Calculated results with some random noise added

| crystal | symmetry | case | method | remark | result |
|---|---|---|---|---|---|
| wurtzite AlN | P63mc | Ge_Al substitution paired with a vacancy on the Al site | approximate HSE06 | v_Al can rearrange into a lower defect | binding energy (positive if they attract) (Fermi level at mid-gap) 1.29 eV |
| α-quartz SiO2 | - | complex of C substituting for Si and Mg substituting for Si at nearest-neighbour separation | approximate HSE06 | C_Si–Mg_Si can rearrange into a lower defect; the host may rearrange around Mg_Si(0) | energy lowering upon pairing, C_Si(0) + Mg_Si(0) → C_Si–Mg_Si(0) 1.38 eV |
| bulk 2H-MoS2 | - | complex of a tantalum atom occupying a molybdenum site and a vacant sulfur site | approximate HSE06 | - | binding energy for all-neutral constituents -0.27 eV |
| Hf0.5Zr0.5O2 in hafnia's polar orthorhombic form, with Hf and Zr in alternate (001) planes | - | Ta replacing a Hf atom beside a Sr atom occupying a Hf site | approximate HSE06 | some electrons of Sr_Hf–Ta_Hf(-5) may be the host's own; Sr_Hf–Ta_Hf(-5) may not be converged; some electrons of Ta_Hf(-3) may be the host's own | association energy for Sr_Hf(-2) + Ta_Hf(-3) → Sr_Hf–Ta_Hf(-5) -0.75 eV |
| wurtzite GaN | - | Mg substituting for Ga next to Mg at a site normally held by Ga | approximate HSE06 | - | binding energy with the Fermi level at mid-gap -0.62 eV |
| Ge-I | - | Bi_Ge-F_i complex | approximate HSE06 | - | binding energy at E_F = mid-gap 0.55 eV |
| monoclinic HfO2 | - | nearest-neighbor pair of a W_Hf substitution and a Ca_Hf substitution | approximate HSE06 | - | reaction energy gain for Ca_Hf(-2) + W_Hf(+2) → Ca_Hf–W_Hf(0) 1.13 eV |
| monoclinic ZrO2 | - | La atom occupying a Zr site next to an Y_Zr substitution | approximate HSE06 | - | binding energy in the neutral charge state 1.06 eV |
| bixbyite In2O3 | Ia-3 | Al on In's site next to Si on In's site | approximate HSE06 | the host may rearrange around Al_In–Si_In(+3) | binding energy (positive if they attract) (Al_In(+1) + Si_In(+1) + h⁺ → Al_In–Si_In(+3)) 0.65 eV |